Machine-learning estimates for real and hypothetical materials:

With ML-RPBE, we obtain for the (100) surface of NaPr3S4 [Pm-3m] a DFT-RPBE adsorption energy E<sub>ads</sub> of O of -0.33 eV.
With ML-r2SCAN with HSE06 band edges, we obtain for β-Ga<sub>2</sub>O<sub>3</sub> (100) covered by Os (remark: this method failed a lab check) an electron barrier height of 0.62 eV.
Calculations on amorphous Hf52Y30La18 oxynitride with 45% N with ML-r2SCAN (remark: a learned potential made the glass) yield a zero-frequency dielectric constant of 23.0.
With ML-r2SCAN+rVV10, we obtain for Bi<sub>2</sub>SrZr [R-3m] a predicted E<sub>g</sub> of 0.00 eV.
Calculations on Bi<sub>8</sub>Ge<sub>7</sub>MnSe<sub>20</sub> [P3m1] with ML-LDA yield a shear modulus of 21.1 GPa.
Calculations on Ca6Pd5Pt6Au3 [P4/mmm] with ML-r2SCAN yield an enthalpy of formation of -0.70 eV per atom.
Calculations on Sr5As2P6 [C2/m] with ML-r2SCAN+rVV10 (remark: without LO-TO splitting) yield a highest Γ-point phonon frequency of 435 cm⁻¹.
With ML-r2SCAN, we obtain for YNbNi2Sn2 [R3m] a hole effective mass m<sub>h</sub>* of 1.07 m0.
Calculations on BiHf<sub>3</sub>HgTe<sub>9</sub>Y<sub>2</sub> [P-3m1] with ML-r2SCAN+rVV10 (remark: without LO-TO splitting) yield a highest Γ-point phonon frequency of 196 cm⁻¹.
Calculations on the (010) surface of Y3Fe2Si3 [Cmcm] with ML-r2SCAN yield an adsorption energy of OH calculated with the r²SCAN functional of -1.97 eV.
With ML-r2SCAN, we obtain for titanium tin carbide (Ti<sub>2</sub>SnC) [P6<sub>3</sub>/mmc] an electrical resistivity at 300 K of 14.4 μΩ·cm.
With ML-HSE06 + spin-orbit coupling, we obtain for AlAs0.25Sb0.75/In0.0625Al0.625Ga0.3125Sb on InP(001) (remark: this method failed a lab check) a barrier height for holes going from AlAs<sub>0.25</sub>Sb<sub>0.75</sub> to In<sub>0.0625</sub>Al<sub>0.625</sub>Ga<sub>0.3125</sub>Sb of -0.41 eV.
With ML-r2SCAN, we obtain for InGaAs<sub>2</sub> (001) covered by ScSb an interfacial energy σ of 0.07 J m⁻².
Calculations on MoO<sub>6</sub>Sr<sub>3</sub> [P-1] with ML-r2SCAN+U (remark: without LO-TO splitting) yield a highest Γ-point phonon frequency of 782 cm⁻¹.
Calculations on Ga<sub>2</sub>AsSb (001) covered by YPd<sub>3</sub> with ML-r2SCAN yield an interfacial energy σ of 0.16 J m⁻².
Calculations on amorphous Ge27Si7Te66 with an ML model of a learned potential yield a density ρ of 5.08 g/cm3.
With ML-r2SCAN, we obtain for the CsCuTe<sub>4</sub>W(121) surface [I-4] (from the bulk band edges) a valence band maximum below the vacuum level of 4.73 eV.
With ML-r2SCAN, we obtain for AsBe<sub>2</sub>Bi<sub>2</sub>Ca<sub>2</sub>O<sub>12</sub>V [I-4] (remark: without LO-TO splitting) a highest Γ-point phonon frequency of 926 cm⁻¹.
With ML-r2SCAN, we obtain for As<sub>6</sub>Ga<sub>3</sub>Na<sub>8</sub>Rb [P-1] a hole effective mass m<sub>h</sub>* of 1.28 m0.
With ML-r2SCAN, we obtain for Co<sub>5</sub>Mn<sub>6</sub>Ni [P6/mmm] an enthalpy of formation of -0.08 eV per atom.
With ML-r2SCAN+U, we obtain for Ba2HfWO6 [R-3m] a predicted E<sub>g</sub> of 1.07 eV.
With ML-DD-RSH-CAM with spin-orbit coupling, we obtain for CeNa<sub>2</sub>Te<sub>4</sub>U [P2/m] a predicted E<sub>g</sub> of 1.51 eV.
With ML-r2SCAN+rVV10 with HSE06 band edges, we obtain for the N<sub>Te</sub> defect in cadmium(II) telluride (CdTe) [P6<sub>3</sub>mc] (remark: further charges may be stable) a (0/-) defect level above the top of the valence band of 0.07 eV.
Calculations on the Co<sub>5</sub>Rh<sub>4</sub>(301) surface [I4/mmm] with ML-RPBE yield an energy of adsorption of OH (GGA-RPBE) of 0.00 eV.
Calculations on the BaSn<sub>0.25</sub>Ti<sub>0.75</sub>O<sub>3</sub>/PbSnO<sub>3</sub> interface (substrate: PbSnO<sub>3</sub>(001)) with an ML model of a dielectric-dependent hybrid + spin-orbit coupling (remark: this method failed a lab check) yield a barrier height for electrons going from BaSn<sub>0.25</sub>Ti<sub>0.75</sub>O<sub>3</sub> to PbSnO<sub>3</sub> of 0.17 eV.
With ML-HSE06, we obtain for a-(Al<sub>2</sub>O<sub>3</sub>)<sub>0.66</sub>(Ta<sub>2</sub>O<sub>5</sub>)<sub>0.226</sub>(SiO<sub>2</sub>)<sub>0.113</sub> (remark: a learned potential made the glass) a predicted E<sub>gap</sub> (incl. tail states) of 5.08 eV.
Calculations on amorphous Fe46N27H21C6 at 1.580 g/cm³ with ML-r2SCAN+rVV10 (remark: a learned potential made the glass) yield an E of 84 GPa.
With ML-HSEsol, we obtain for Pb<sub>15</sub>SnTe<sub>16</sub> [Im-3m] a predicted E<sub>g</sub> of 0.68 eV.
Calculations on the V<sub>O</sub> (q = 0) defect in Ac<sub>2</sub>Al<sub>3</sub>CaO<sub>9</sub> [P-3m1] (O-rich limit) with ML-r2SCAN yield a defect formation energy of 0.08 eV.
Calculations on P63/mmc Ti(10-11) on Fm-3m CaSe(100) with ML-r2SCAN+rVV10 with HSE06 band edges (remark: this method failed a lab check) yield an electron barrier height of 0.24 eV.
Calculations on a P6<sub>3</sub>/mmc Pt<sub>2</sub>B (0001) contact to Fm-3m CdO (100) with ML-r2SCAN+rVV10 with HSE06 band edges (remark: this method failed a lab check) yield an electron barrier height of -0.83 eV.
With ML-r2SCAN+rVV10, we obtain for a film of Os (0001) on Al-terminated V<sub>2</sub>AlC (0001) (remark: this method failed a lab check) an interfacial cleavage energy of 4.85 J m⁻².